# Surrogate-model predictions for possibly hypothetical materials

Compound  Symmetry  Case  Theory  Remark  Result
Al2W  C2/c  -  ML-r2SCAN  -  plasma frequency 2.52 eV
a-Hf0.7B0.3O1.85 deposited on 4H-SiC  -  -  ML-r²SCAN with hybrid band edges  a learned potential made the glass; this method failed a lab check  electron barrier 1.25 eV
β-In0.5Al0.5GaO3/β-Ga0.5Al1.5O3 heterojunction, strained to β-Ga2O3 (−201)  -  -  an ML model of a dielectric-dependent hybrid with spin–orbit coupling  this method failed a lab check  hole barrier from the first layer into the second 0.77 eV
Ni3Cu5La4Sr2  Pnma  -  ML-r2SCAN  -  formation energy -0.14 eV/atom
Ga2Sr3O6  I4/mmm  -  ML-GW (G0W0 from r²SCAN)  -  estimated band gap 3.42 eV
ZnLa4BaSe8  Cmm2  (100) surface plane  ML-r²SCAN+rVV10  -  ionization potential 5.16 eV
amorphous Ba68B32 oxide  -  -  ML-r²SCAN+rVV10  a learned potential made the glass  formation energy -2.97 eV/atom
Cr2Se9  P-1  interstitial H atom (H_i)  ML-HSE06  further charges may be stable  transition level above valence band (+1/0) 0.49 eV